Rough figures, taken from calculations and perturbed at random

At the approximate HSE06 level, Al on Hf's site next to Zr on Hf's site in monoclinic HfO2 [P21/c] shows a ε(0/-1) referenced to the valence band edge of 0.81 eV.
At the approximate HSE06 level, a nearest-neighbor pair of a Te atom occupying a Si site and Pt on the Si site in diamond cubic Si [Fd-3m] (remark: at or just beyond a band edge in HSE06) shows a 0/-1 ionization level above the VBM of 1 eV.